These calculated values have been blurred a little, so none is exact.

With the approximate r2SCAN+rVV10 with HSE06 band edges functional, the valence band discontinuity ΔE_v (positive if higher in SiO₂) for P3₂21 SiO₂ (011̄1)/P6₃/mmc BN (0001) works out to about -3.00 eV.
For the Ru (101̄3) grain boundary with substitutional S at the loose site, we find the approximate LDA (Quantum ESPRESSO, on a learned potential's structure, mesh ang: 32) per-defect segregation energy to be about -0.98 eV.
According to approximate r2SCAN+rVV10, the unrelaxed separation energy per unit area for a Sn (101) contact to MoSi₂N₄ monolayer equals about 0.19 J m⁻².
The approximate hybrid DFT (HSE06) result for the complex binding energy (> 0 is attractive) for (C_N-O_N)⁰ from C_N⁻ + O_N⁺ of C on N's site next to O on N's site in wurtzite GaN (P63mc) is about 0.6 eV.
The table lists the approximate hybrid DFT (HSE06) complex binding energy (> 0 is attractive) for neutral pair from neutral constituents for a defect pair of an interstitial F atom and an interstitial F atom in Si as 2.3 eV.
The approximate DFT (r2SCAN) metastable E(2−/3−) - E_VBM for a defect pair of O at the N position and an interstitial H atom in beta-Si₃N₄ is 4.57 eV.
According to approximate DFT (r2SCAN), the energy barrier for three-dimensional migration for interstitial Mn (Mnᵢ) diffusion in Ge (q = +1, unpaired electrons: 4) (remark: At the lowest form or the saddle a carrier is only weakly bound, and spreads over much of the supercell) equals about 0.42 eV.
In the approximate DFT (r2SCAN) description of interstitial Na at the Si₀.₅Ge₀.₅/Si(110) interface (0.6×10¹⁴ per cm²) (remark: the alloy is an ordered stand-in), the interfacial segregation energy relative to bulk Si₀.₅Ge₀.₅ is about 0.00 eV.
Entry for lithium in tantalum at 650 K: approximate DFT (r2SCAN) most negative segregation energy = -0.95 eV.
Turning to arsenic replacing germanium or silicon at the interface between the Ge layer and the Si₀.₂₅Ge₀.₇₅(001) substrate (1.59×10¹⁴ per cm²) (remark: the alloy is an ordered stand-in), the approximate hybrid DFT (HSE06) interfacial segregation energy (Ge bulk reference) amounts to -0.1 eV.
Estimated metastable E_CBM - E(2−/3−) for Ta on Hf's site next to a vacancy of Zr in HfZrO4 (Pc, an ordered alloy) (remark: Ta_Hf–v_Zr can rearrange into a lower defect) (approximate hybrid DFT (HSE06)): about 4.05 eV.
With the approximate hybrid DFT (HSE06) functional, the migration barrier along [0 0 1] for interstitial B (Bᵢ) diffusion in GeO₂ (P3₁21, α-quartz, q = +3) (remark: r2SCAN's barrier changed by +0.32 eV from the smaller supercell to the larger, so it may not be converged in the cell's size) works out to about 1.05 eV.
Within the approximate PBE0 approximation, the E(0/−) - E_VBM for a defect pair of Ca at the Hf position and In at the Hf position in m-HfO₂ (remark: the host may rearrange around Ca_Hf–In_Hf(0); the host may rearrange around Ca_Hf–In_Hf(-1)) takes the value about 1.40 eV.
Using approximate hybrid DFT (HSE06), we find that the complex binding energy (> 0 is attractive) for Fermi energy at the valence band edge for a defect pair of Si at the Ga position and a Zn vacancy defect in InGaZnO₄ (P2/m, an ordered alloy) (remark: the host may rearrange around Si_Ga–v_Zn(+2); a lower state of Si_Ga–v_Zn(+2) may be missing; the host may rearrange around v_Zn(+1); a lower state of v_Zn(+1) may be missing) is about 0.17 eV.
The approximate r2SCAN+rVV10 with HSE06 band edges result for the conduction band discontinuity ΔE_c (positive if higher in BN) of F-43m BN(110) on F-43m YPtSb(110) is 1.3 eV.
